ML-r2SCAN+D4 predicts that PrScI2O2 [#10] has a shear elastic modulus of 18.1 GPa.

ML-r2SCAN+rVV10 predicts that BiAl2GaO6 [#146] has a shear elastic modulus of 105 GPa.

ML-r2SCAN+rVV10 predicts that Y7Sb3Te6 [#162] has a shear elastic modulus of 27.0 GPa.

ML-DFT-r2SCAN gives Nb5Ir2B5 [#148] a shear elastic modulus of 149 GPa.